calcium pyrotantalate [C2/m], interstitial H, growth conditions most conducive to defect formation by ML-r2SCAN with HSE06 band edges (remark: further charges may be stable) → defect formation energy E^f for a mid-gap Fermi level 0.9 eV
magnesium oxide [Fm-3m], interstitial Li by an ML model of the study of a defect (r2SCAN, against HSE06's band edges) (remark: further charges may be stable) → defect formation energy for a midgap Fermi level, minimized over the allowed atomic chemical potentials 2.0 eV